ML-r2SCAN meta-GGA predicts that the (100) face of calcium silver oxide (CaAg$_{2}$O$_{2}$) (I4$_{1}$/amd) has an ionization potential of 4.48 eV. ML-r2SCAN meta-GGA gives Ag2 Be1 S4 Si1(001) (I$\bar{4}$2m) an ionization potential of 4.74 eV. ML-r2SCAN meta-GGA predicts that the (110) surface of ZnBeO2 (P41212) has an ionization potential of 6.42 eV. ML-r2SCAN meta-GGA gives the (100) face of strontium lead tungsten oxide (Sr$_{2}$PbWO$_{6}$) (I4/m) an ionization potential of 5.48 eV. ML-r²SCAN+rVV10 gives the (101) face of lithium hexafluoromanganate(IV) (P4$_{2}$/mnm) an ionization potential of 9.06 eV. ML-r2SCAN meta-GGA gives the (001) face of strontium molybdenum oxide (Sr$_{2}$MoO$_{5}$) (P2$_{1}$2$_{1}$2$_{1}$) an ionization potential of 4.53 eV. ML-r2SCAN meta-GGA predicts that Mg3 O2 Se1(100) (C2/c) has an ionization potential of 5.27 eV. ML-r²SCAN+rVV10 predicts that the (100) face of indium gallium antimonide (InGaSb$_{2}$) (P$\bar{4}$m2) has an ionization potential of 4.70 eV. ML-r²SCAN+rVV10 predicts that the (010) surface of Ca3Al2As4 (C2/c) has an ionization potential of 4.22 eV. ML-r²SCAN+rVV10 gives the (101) face of tin selenide (Sn$_{3}$Se$_{7}$) (P$\bar{1}$) an ionization potential of 5.67 eV. ML-r²SCAN+rVV10 predicts that As1 H15 P2(111) (Ibca) has an ionization potential of 6.29 eV. ML-r²SCAN+U predicts that the (010) face of platinum hafnium oxide (Pt$_{2}$HfO$_{6}$) (Pmn2$_{1}$) has an ionization potential of 6.92 eV.